Rough figures, taken from calculations and perturbed at random.

The charge-state transition level (+/0) referenced to the VBM obtained with approximate DFT-HSE06 for a pair made of yttrium on the lanthanum site and an oxygen-site vacancy (Y$_{\mathrm{La}}$–V$_{\mathrm{O}}$) in A-type La$_2$O$_3$ is about 4.5 eV.
For a system consisting of a pair made of hafnium on the aluminum site and lanthanum on the aluminum site (Hf$_{\mathrm{Al}}$–La$_{\mathrm{Al}}$) in alpha-Al$_2$O$_3$ (R$\bar{3}$c), the approximate PBE0 charge-state transition level (+/0) referenced to the VBM is about 7.2 eV.
The short answer is that the approximate DFT-r2SCAN charge-state transition level (4+/2+) referenced to the VBM for nitrogen on the oxygen site (N$_{\mathrm{O}}$) in monoclinic HfO$_2$ is 0.2 eV.
For a pair made of boron on the silicon site and the sodium interstitial (B$_{\mathrm{Si}}$–Na$_{\mathrm{i}}$) in quartz (SiO$_2$) (P3$_2$21), the charge-state transition level (+/0) referenced to the VBM at the approximate DFT-HSE06 level of theory is 0.85 eV.
The approximate DFT-HSE06 data give the charge-state transition level (+/0) referenced to the VBM for a pair made of fluorine on the oxygen site and nitrogen on the oxygen site (F$_{\mathrm{O}}$–N$_{\mathrm{O}}$) in theta-Al$_2$O$_3$ as about 1.8 eV.
Evaluating the charge-state transition level (0/2−) referenced to the VBM for Mg on Hf's site in HfO2 (Pca21) (remark: the host may rearrange around Mg_Hf(0)) with approximate PBE0 gives 1.1 eV.
For a pair made of beryllium on a lattice site and phosphorus on a lattice site (Be$_{\mathrm{C}}$–P$_{\mathrm{C}}$) in cubic diamond (C), we find the approximate DFT-r2SCAN charge-state transition level (+/0) referenced to the VBM to be about 0.90 eV.
With the approximate DFT-HSE06 functional, the charge-state transition level (0/2−) referenced to the VBM for a pair made of nitrogen on the oxygen site and nitrogen on the oxygen site (N$_{\mathrm{O}}$–N$_{\mathrm{O}}$) in quartz-type GeO$_2$ works out to 4.29 eV.
For a pair made of aluminum on the silicon site and a silicon-on-carbon antisite (Al$_{\mathrm{Si}}$–Si$_{\mathrm{C}}$) in 4H-SiC (P6$_3$mc) (remark: Al_Si–Si_C(+4) may not be converged), we find the approximate DFT-r2SCAN charge-state transition level (4+/+) referenced to the VBM to be 0.05 eV.
The approximate DFT-HSE06 number for the charge-state transition level (−/2−) referenced to the VBM of a pair made of carbon on the oxygen site and magnesium on the aluminum site (C$_{\mathrm{O}}$–Mg$_{\mathrm{Al}}$) in sapphire (Al$_2$O$_3$) is about 4.49 eV.
